Ca14Mg7Sc5Al22Au14 in Cmc21
functional: ML-r²SCAN
transverse acoustic velocity: 2.6 km/s

triclinic Y2MgScAl4Pt10 in No. 2
functional: ML-r²SCAN
λ × ρ_0: 20 ×10⁻¹⁶ Ω m²

monoclinic LaYCo2Si2C in No. 8
functional: ML-r²SCAN
universal anisotropy index A^U: 0.8

Ac2Mg12Bi4SbN in Fm-3m
functional: ML-r²SCAN
transverse acoustic velocity: 1.9 km/s

monoclinic RbYP4O12 in No. 4
functional: ML-r2SCAN shifted to the HSE06 gap
long-wavelength Δn: 0.011

Pm-3n Nb3Au(111) on Fm-3m Pt(111)
functional: ML-r2SCAN+rVV10
ΔΦ (Nb3Au relative to Pt): -2.0 eV

K2MnBAsO6 in P21
functional: ML-r2SCAN+U
total magnetic moment per atom: 0.00 Bohr magnetons per atom

tetragonal TlBa2AcF8 in No. 119
functional: ML-r²SCAN
hole effective mass along c: 5 mₑ

rhombohedral YWN3 in No. 161
functional: ML-r²SCAN
hole–LO-phonon Fröhlich coupling α_h: 1.3

BaZn3Pt2 in P6/mmm
functional: ML-r²SCAN
DOS(E_F) (with SOC): 0.38 per eV per atom

CsAuTiSe3 in C2/m
functional: ML-r2SCAN+rVV10 shifted to the HSE06 gap
index of refraction n for 589 nm light: 3.1

orthorhombic Rb20GeCBr8O6 in No. 31
functional: ML-r2SCAN+rVV10
average sound velocity: 1.7 km/s